## La2Pt8B (Amm2), (010) surface
ML-r2SCAN results
work function: 4.22 eV

## Zr3C2Te (R-3m)
ML-PBEsol results
K0: 170 GPa

## Ca5Ge3O (I4/mcm)
ML-r2SCAN results
K0: 49.1 GPa

## monoclinic Co2Cu4N5 (#7)
ML-r2SCAN+U results
formation energy per atom: 0.24 eV/atom